Surrogate-model predictions for known or invented materials (not calculations).

With ML-DFT-r2SCAN, we obtain for Ag₂Hf₃ (space group P1̄, no. 2) an estimated VBM–CBM gap of 0.00 eV.
Calculations on Ba₁₁Pt₄In₉ (space group Cmmm, no. 65) with ML-DFT-r2SCAN yield an estimated VBM–CBM gap of 0.00 eV.
With ML-DFT-r2SCAN, we obtain for La₃Si deposited on a-HfSiO₄ (remark: a learned potential made the glass; this method failed a lab check) an effective work function of 3.65 eV.
With ML-r2SCAN+rVV10 with HSE06 band edges, we obtain for P4/nmm LaCuOS(101) on P3121 GeO2(10-11) a VBO (LaCuOS − GeO₂) of 3.82 eV.
With ML-DFT-HSE06, we obtain for the (211) Rb₄B₉Se₉ surface (space group P1̄, no. 2) (from the bulk band edges) an IP of 5.39 eV.
Calculations on the potassium bromide (110)/potassium(110) interface with ML-r2SCAN+rVV10 with HSE06 band edges yield an Ec − EF at the interface of 0.64 eV.
Calculations on the (110) RbCaCdBr₅ surface (space group C2/c, no. 15) (from the bulk band edges) with ML-r2SCAN+rVV10 yield an IP of 7.19 eV.
Calculations on a hexagonal carbon(0001)/tetragonal zinc fluoride (101) Schottky contact, coincidence cell 3 with ML-r2SCAN+rVV10 with HSE06 band edges (remark: this method failed a lab check) yield an Ec − EF at the interface of 1.13 eV.